# Neural-network predictions (not calculations)

1. Ca₂O₃H₃Cl (P2₁/m): ML-r2SCAN+rVV10 vibrational Helmholtz free energy at 600 K 31 meV/atom
2. Rh3GeBi2 (Cmcm): ML-r2SCAN ε_2 at 1.5 eV excluding the intraband (Drude) term 23.8